formula & symmetry & case & theory & remark & result \\
\hline
Ni(111)/Ti-terminated Ti5Si3(0001) & - & - & ML-r2SCAN+rVV10 & this method failed a lab check & work of separation 4.17 J m⁻² \\
BiHfSbO6 & P-31c & oxygen monovacancy (VO) & ML-r2SCAN with HSE06 band edges & further charges may be stable & transition level ε(+1/0) measured from the VBM 1.62 eV \\
Ba2SrAl6 & P6/mmm & - & ML-r2SCAN & - & rigidity modulus 27.8 GPa \\
fcc ruthenium & - & dilute Si dopant & ML-r2SCAN & - & enthalpy of dissolution of the solute from its elemental form -0.69 eV \\
largely disordered TaY electrode on a-HfO2, with 4.5 interfacial O atoms per nm² & - & - & ML-r2SCAN & a learned potential made the glass & unrelaxed W_sep 3.88 J m⁻² \\
CaBi2TaO8 & Cmmm & - & ML-r2SCAN & - & heat of formation -2.03 eV/atom \\
glassy Si20.8Mg7.9Ta7.2O57N7 & - & - & ML-HSE06 & a learned potential made the glass & predicted Eg including tail states 4.28 eV \\
glassy H-Si-O (29 at.% Si and 8 at.% O, balance H, density 2.838 g/cm³) & - & - & ML-r2SCAN & a learned potential made the glass & static relative permittivity 10.0 \\